# Estimates from a network trained on simulations

In0.5Al0.3125Ga0.1875P/In0.125Ga0.875As0.5P0.5 heterojunction, coherently strained to (110)-oriented GaP by ML-HSE06+SOC → estimated band gap of the second layer 1.45 eV
(100)-oriented BaAu3GaS4 surface [No. 19], from the bulk band edges by ML-r2SCAN+rVV10 → E_vac − E_CBM 3.61 eV
Mg4Ag3Cu [No. 123] by ML-r2SCAN → mean imaginary part of the interband dielectric function from 800 to 2500 nm 14.8
La2Y3Zr10Ta6Si3 [No. 8] by ML-r2SCAN → modulus of hydrostatic compression 94 GPa
Ti3V2O11 [No. 15] by ML-HSE06 → estimated minimum direct band gap 3.41 eV
EuSr2CaPd [No. 123] by ML-r2SCAN → CIELAB lightness 80.0
CdGd2S6 [No. 71] by ML-r2SCAN → largest atom-resolved magnetic moment 7.1 Bohr magnetons
TmNiAl2 [No. 63] by ML-r2SCAN → TD 403 K
BaLa9Si2Te8 [P4/nmm] by ML-r2SCAN → magnetization M 0.000 Bohr magnetons per atom
Zr3InC [Pm-3m] by ML-r2SCAN → mean acoustic wave velocity 3.79 km s⁻¹
La4Si2O7Se3 [No. 141] by ML-r2SCAN shifted to the HSE06 gap → ordinary-ray index of refraction at a wavelength of 589 nm 2.32
ZrPdAt6 [No. 162] by ML-r2SCAN+rVV10 shifted to the HSE06 gap → direct-transition absorption onset at α = 10 × 10⁴ cm⁻¹ 1.77 eV